Machine-learning estimates, not calculations

cubic HfW2 (111)/L12 VIr3 (111) junction by ML-r2SCAN+rVV10 -> work of separation 5.95 J m⁻²
TaN (10-10) (P-6m2)/orthorhombic CaTi2O4 (010) junction by ML-r2SCAN+rVV10 -> work of separation 2.27 J m⁻²
orthorhombic NiSi (001)/C15 LuIr2 (110) junction by ML-r2SCAN+rVV10 -> work of separation 4.13 J m⁻²
fcc Pt (111)/orthorhombic Y4C5 (010) junction by ML-r2SCAN+rVV10 -> work of separation 4.09 J m⁻²
α2-Ti3Al (0001)/rock-salt NdS (100) junction by ML-r2SCAN+rVV10 -> work of separation 2.02 J m⁻²
tetragonal FePd (101)/tetragonal V5Si3 (110) junction by ML-r2SCAN+rVV10 -> work of separation 4.07 J m⁻²
α-Bi2Ti4O11 (100)/orthorhombic SrNb6O16 (010) junction by ML-r2SCAN+rVV10 -> work of separation 0.84 J m⁻²
Na (110) deposited on Pd2Si (0001) by ML-r2SCAN+rVV10 (remark: this method has passed no lab check, and failed one on pairs that react) -> work of separation 1.49 J m⁻²
Im-3m Cs(100) on R-3m NaRhO2(10-14) by ML-r2SCAN+rVV10 (remark: this method failed a lab check: work of separation) -> work of separation 0.63 J m⁻²
tetragonal Ti3Ge (101)/α-CdP2 (110) junction by ML-r2SCAN+rVV10 (remark: this method failed a lab check: work of separation) -> work of separation 2.55 J m⁻²
L12 ThRh3 (100)/cubic Cu3Au (110) junction by ML-r2SCAN+rVV10 -> work of separation 3.72 J m⁻²
Fm-3m CaS(100) on Fd-3m C(111) by ML-r2SCAN+rVV10 -> work of separation 0.88 J m⁻²
Fm-3m HoS(100) on Cmcm TiSi2(001) by ML-r2SCAN+rVV10 -> work of separation 1.49 J m⁻²
L12 NbRh3 (100)/MAX-phase Zr2InN (0001) junction by ML-r2SCAN+rVV10 -> work of separation 5.55 J m⁻²
fcc Pt (110)/tetragonal LaOF (001) junction by ML-r2SCAN+rVV10 (remark: this method failed a lab check: work of separation) -> work of separation 1.15 J m⁻²
orthorhombic SrNbO3 (100)/tetragonal WB (001) junction by ML-r2SCAN+rVV10 -> work of separation 2.45 J m⁻²